Surrogate-model predictions for real and hypothetical materials (not simulated directly)

[ML-r2SCAN+U shifted to the HSE06 gap] MnCr2V3(GeO4)6 [P1, No. 1]: Δn at 589 nm = 0.25
[ML-r2SCAN+rVV10 shifted to the HSE06 gap] Ba3TaAs3O [Pnma]: Δn at 589 nm = 0.8